The following values are all machine-learning estimates of the named functional's results, rather than calculations or measurements. Some random noise has been added.

The ML-predicted HSE06 hybrid DFT value of the binding energy (positive if they attract) (between neutral defects) for Re on Hf's site next to interstitial Ti in HfO2 (Pca21) is 5.9 eV.
Checked the ML-predicted HSE06 hybrid DFT binding energy (> 0 is attractive) for neutral pair from neutral constituents for interstitial Ta next to interstitial Ti in wurtzite GaN (P63mc) and got 1.40 eV.
Property: E_bind for neutral defects (isolated defects minus complex); system: the boron–zinc complex (B(Ge)–Zn(i)) in quartz-type germanium dioxide; ML-predicted HSE06 hybrid DFT value: 5.67 eV.
Entry for a titanium vacancy complexed with beryllium on the titanium site in anatase titanium(IV) oxide (I4_1/amd): ML-predicted HSE06 hybrid DFT binding energy for neutral defects (positive if bound) = -0.3 eV.
Going by ML-predicted HSE06 hybrid DFT, the binding energy for neutral defects (energy released on pairing) for the selenium-hafnium pair (Se_Te–Hf_i) in zinc-blende CdTe should be 0.4 eV.
For the E_b (neutral defects, positive = bound) of a pair made of Br on the O site and Ag in an interstitial position (Br_{O}–Ag_{i}) in monoclinic indium gallium zinc oxide (P2/m, an ordered alloy), ML-predicted HSE06 hybrid DFT yields -0.4 eV.
Using ML-predicted HSE06 hybrid DFT, we find that the E_bind for neutral defects (isolated defects minus complex) for interstitial Zn next to interstitial Zn in cubic BAs (F-43m) is 0.89 eV.
[ML-predicted HSE06 hybrid DFT] The defect binding energy (pair and separate parts all uncharged, positive means bound) for an added nickel atom on top of the layer adjacent to a single aluminum adatom in 1L-MoS2 is about 2.1 eV.
Q: What is the ML-predicted HSE06 hybrid DFT binding energy of the complex for neutral pair from neutral constituents (> 0 is attractive) for a Ti dopant on a Si site paired with an interstitial S atom in 3C-silicon carbide? A: about 1.1 eV.
For interstitial H next to interstitial Ni in wurtzite AlN (P63mc), the association energy for neutral defects (energy cost of separating the pair) at the ML-predicted HSE06 hybrid DFT level of theory is 1.93 eV.
For the binding energy (positive if they attract) (between neutral defects) for a defect pair of Cd-site Zr and O in an interstitial position (Zr_Cd–Oᵢ) in cubic CdTe, the ML-predicted HSE06 hybrid DFT value is about 3.57 eV.
Method: ML-predicted HSE06 hybrid DFT; property: binding energy (positive if they attract) (between neutral defects); structure: interstitial Mo next to interstitial Sc in cubic BAs (F-43m); value: 1.22 eV.
If you need the E_b (positive if bound) for neutral pair from neutral constituents for a vacancy on the Si sublattice adjacent to Co at the N position in sinoite (Si2N2O), ML-predicted HSE06 hybrid DFT gives about 6.9 eV.
In the case of a F-on-O substitution complexed with a Zr-on-Al substitution in θ-Al2O3 (No. 12), the pair binding energy (energy cost of separating the pair) for neutral pair from neutral constituents from ML-predicted HSE06 hybrid DFT is about -0.19 eV.
